Estimates, from a fitted model

Columns: ML-estimated formation enthalpy per atom [eV/atom]; ML-estimated linear thermal expansion coefficient [10⁻⁶/K]; ML-estimated point of fusion [kelvin]; ML-estimated thermal conductivity [W/(cm K)]
Rb2NaScCl6 (Fm-3m): -2.38 29.9 990 0.0111
Hf2Ga17 intermetallic: -0.24 19.0 740 0.223
CdCI6: -0.02 29.5 440 0.0068
Co8.3Mo4.7 intermetallic: -0.04 9.3 1700 0.170
ytterbium carbide (YbC) (Pnma, no. 62): -0.39 11.8 1800 0.097
Hf2TiGa intermetallic: -0.35 8.9 1800 0.128
silver hydride (AgH): 0.19 25.3 700 0.0347
Nb3In0.009Sn0.891 intermetallic: -0.16 9.6 2100 0.107
Li16NbS3N5: -0.98 21.5 1300 0.0319
gallium copper oxide (Ga2CuO4): -1.85 7.9 1600 0.062
RuSe1.773S0.197: -0.57 8.8 1700 0.078
EuAl6 intermetallic (Cmcm, no. 63): -0.25 15.9 1200 0.148
LaRu3 intermetallic: -0.03 8.8 1700 0.095
lithium scandium arsenide (Li3ScAs2): -1.04 18.3 1500 0.0366
copper tantalum oxide (CuTa4O11) (P-1, no. 2): -2.81 6.1 1900 0.0299
CaTeS3: -0.96 15.4 920 0.0125